A fitted model's guesses:

The (10-11) surface of Cr3CoSb4 in P31 was studied in ML-r2SCAN meta-GGA, where its E_surf equals 0.9 J/m².

YAlP2(01-11) surface in #156 was studied in ML-r²SCAN+rVV10, where its E_surf equals 1.0 J/m².

CsKSnSe2S(110) surface in #12 was studied in ML-r2SCAN meta-GGA, where its E_surf equals 0.2 J/m².

Within ML-r2SCAN meta-GGA, the (110) surface of Pd2B in P42/mnm is found to have an E_surf of 1.4 J/m².

Within ML-r2SCAN meta-GGA, the (0001) surface of HfBi6WO14 in R-3 is found to have an E_surf of 0.4 J/m².

Within ML-DFT (PBEsol), the (100) surface of Li13In3 in Fd-3m is found to have an E_surf of 0.6 J/m².

Within ML-r²SCAN+rVV10, RbP2Te4(001) surface in #2 is found to have an E_surf of 0.2 J/m².

CaSiAs2(101) surface in #122 was studied in ML-r²SCAN+rVV10, where its E_surf equals 0.8 J/m².